# Values estimated by a neural network for real and hypothetical materials (not simulated directly)

ML-DFT (r2SCAN) run on Ag₃AsO₄ (silver orthoarsenate) [No. 31] (remark: without LO-TO splitting) finished: highest-frequency Γ mode without LO–TO splitting = 789 cm^-1
ML-DFT (r2SCAN) run on MnPtSbO₆ [No. 163] (remark: without LO-TO splitting) finished: highest-frequency Γ mode without LO–TO splitting = 651 cm^-1
ML-DFT (r2SCAN) run on SrLa4YRu5 [I4/mmm] (remark: without LO-TO splitting) finished: highest-frequency Γ mode without LO–TO splitting = 191 cm^-1
ML-DFT (r2SCAN) run on MnOAlS₂ [No. 129] (remark: without LO-TO splitting) finished: highest-frequency Γ mode without LO–TO splitting = 630 cm^-1
ML-DFT (r2SCAN) run on AgScOS [No. 160] (remark: without LO-TO splitting) finished: highest-frequency Γ mode without LO–TO splitting = 524 cm^-1
ML-r2SCANh run on Na₇SbO₆ [No. 146] (remark: without LO-TO splitting) finished: highest-frequency Γ mode without LO–TO splitting = 603 cm^-1
ML-DFT (r2SCAN) run on Cr₄ZnAlC₂ [No. 187] (remark: without LO-TO splitting) finished: highest-frequency Γ mode without LO–TO splitting = 661 cm^-1
ML-DFT (r2SCAN) run on Mo₂W₃O₁₅ [No. 152] (remark: without LO-TO splitting) finished: highest-frequency Γ mode without LO–TO splitting = 1090 cm^-1